ML-r²SCAN+rVV10 shifted to the HSE06 gap predicts that TeSF$_{2}$ (space group Pnna) has a long-wavelength index of refraction of 2.12.

ML-r²SCAN+rVV10 gives Pd$_{2}$CuF$_{6}$ (space group C2/m) a formation enthalpy with spin-orbit coupling of -1.51 eV atom⁻¹.

ML-r2SCAN gives YMgAu2 (space group P63/mmc) an imaginary dielectric function ε$_{2}$ (interband only) at 2 eV of 9.4.

ML-r²SCAN+rVV10 gives Ba$_{6}$Sr$_{2}$MgAg$_{2}$N$_{3}$ (space group P1) an imaginary dielectric function ε$_{2}$ (interband only) at 1.25 eV of 8.2.